Estimated by a model fitted to DFT

compound & symmetry & case & functional & remark & result \\
\hline
4H-SiC & - & complex of a Sn dopant on a Si site and a missing Si atom & ML-predicted hybrid DFT (HSE06) & - & binding energy (positive if they attract) (Fermi level at the conduction band's bottom) 0.2 eV \\
rutile TiO$_{2}$ & No. 136 & complex of a Ge dopant on a Ti site and vanadium at an interstitial site & estimated hybrid DFT (HSE06) & - & binding energy (positive if they attract) (Ge_Ti(0) + vanadium_i(+1) → Ge_Ti–vanadium_i(+1)) 0.14 eV \\
tetragonal HfSiO$_{4}$ & No. 141 & complex of a Na dopant on a Si site and a Sn dopant on a Hf site & ML-estimated hybrid DFT (HSE06) & - & binding energy (positive if they attract) (Na_Si(-1) + Sn_Hf(0) → Na_Si–Sn_Hf(-1)) 0.68 eV \\
β-Ga2O3 & C2/m & vacancy of O next to interstitial C & ML-hybrid DFT (HSE06) & - & binding energy (positive if they attract) (v_O(0) + C_i(0) → v_O–C_i(0)) 1.09 eV \\
bulk 2H-WS$_{2}$ & No. 194 & P$_{\mathrm{i}}$ diffusion, charge state +3 & ML-estimated hybrid DFT (HSE06) & - & migration barrier 1.46 eV \\
rhombohedral YOF & No. 166 & Ru$_{\mathrm{i}}$ diffusion, charge state +2 & surrogate DFT (r2SCAN) & - & migration barrier 2.67 eV \\
diamond cubic Si & No. 227 & complex of Mn at an interstitial site and Ni at an interstitial site & ML-estimated hybrid DFT (HSE06) & - & binding energy (positive if they attract) (between neutral defects) 0.34 eV \\
β-Si$_{3}$N$_{4}$ & No. 176 & complex of a Cd dopant on a Si site and Na at an interstitial site & estimated hybrid DFT (HSE06) & shallow levels aren't counted & transition level above valence band (0/-1) 1.04 eV \\
monoclinic InGaZnO$_{4}$ & No. 10 & complex of an Al dopant on a Zn site and a Li dopant on an In site, modeled as an ordered alloy & ML-estimated hybrid DFT (HSE06) & shallow levels aren't counted & transition level below conduction band (+1/0) 2.58 eV \\
alpha-Al$_{2}$O$_{3}$ & No. 167 & complex of a missing Al atom and the O self-interstitial & ML-hybrid DFT (HSE06) & shallow levels aren't counted & transition level above valence band (0/-1) 1.45 eV \\
h-BN & No. 194 & complex of a Sn dopant on a B site and C at an interstitial site & estimated hybrid DFT (HSE06) & - & binding energy (positive if they attract) (Fermi level at mid-gap) 1.21 eV \\
polar orthorhombic HfO$_{2}$ & No. 29 & complex of a P dopant on a Hf site and a Sn dopant on a Hf site & estimated hybrid DFT (HSE06) & - & binding energy (positive if they attract) (P_Hf(-1) + Sn_Hf(0) → P_Hf–Sn_Hf(-1)) 0.34 eV \\
zinc-blende InP & F-43m & N on P's site next to Si on P's site & ML-predicted hybrid DFT (HSE06) & - & binding energy (positive if they attract) (between neutral defects) 0.08 eV \\
wurtzite AlN & P63mc & Sn on Al's site next to Zn on Al's site & ML-predicted hybrid DFT (HSE06) & - & binding energy (positive if they attract) (Sn_Al(-1) + Zn_Al(-1) → Sn_Al–Zn_Al(-2)) -0.31 eV \\
monoclinic ZrO$_{2}$ & No. 14 & complex of a Mg dopant on a Zr site and Co at an interstitial site & ML-predicted hybrid DFT (HSE06) & - & binding energy (positive if they attract) (Mg_Zr(-2) + Co_i(+1) → Mg_Zr–Co_i(-1)) 1.01 eV \\
cuprite Cu$_{2}$O & No. 224 & Au$_{\mathrm{i}}$ diffusion, charge state +1 & ML-predicted DFT (r2SCAN) & - & migration barrier 0.59 eV \\